A fitted model's guesses:

## tetragonal Mn3Sc2Mg3Se9 (#83)
ML-r2SCAN meta-GGA results
in-plane (ab) hole effective mass: 2.0 m_e

## Ca4Sb2O(001) (I4/mmm)/LaInO3(110) (Pnma) stack
ML-r2SCAN+rVV10 with HSE06 band edges results
barrier height for electrons going from LaInO3 to Ca4Sb2O: 0.3 eV

## La2AuSi3 (Pmm2)
ML-r2SCAN meta-GGA results
elastic anisotropy index Aᵁ: 0.19

## tetragonal MnTiGe5 (#123)
ML-r2SCAN meta-GGA results
average acoustic velocity: 2.9 km s⁻¹

## Sr3Ca2ZrZn4O8 (C2/m)
ML-r2SCAN meta-GGA results
net magnetic moment μ: 0.00 μ_B/atom

## Mn5H16C6NO3 (Cm)
ML-r2SCAN + spin-orbit coupling results
hole-band spin splitting: 0.3 meV

## MgAgAs-type PdErSb
ML-r2SCAN meta-GGA results
remark: 4f levels left out
pressure coefficient of the band gap dE_g/dP: 4 meV/GPa

## monoclinic In2S5 (#9)
ML-r2SCAN+rVV10 and r2SCAN results
electron Fröhlich coupling constant: 1.6

## orthorhombic BiNaO3 (#56)
ML-r2SCAN meta-GGA results
C66: 53 GPa

## hexagonal Ti2Sc7Eu21Te31 (#186)
ML-r2SCAN+rVV10 results
cohesion energy calculated with SO coupling: 4.3 eV atom⁻¹

## tetragonal MgSn2CdN4 (#121)
ML-r2SCAN shifted to the HSE06 gap results
threshold energy for direct absorption of 1 per micrometer: 1.3 eV

## monoclinic WTl2O4 (#12)
ML-r2SCAN meta-GGA results
energy separation to the next conduction band: 0.3 eV

## monoclinic PaHoBa2O6 (#12)
ML-r2SCAN + spin-orbit coupling results
conduction band spin-splitting energy: 0 meV

## tetragonal Sr2CPt4Ge3 (#115)
ML-r2SCAN meta-GGA results
density of states at the Fermi level: 0.47 per eV per atom

## C13H16AgBrN2 (P4mm)
ML-r2SCAN+rVV10 results
energy separation to the next conduction band: 0.0 eV

## SrCaMgF6 (P-31c)
ML-r2SCAN meta-GGA results
estimated bandgap volume deformation potential αV: -4.4 eV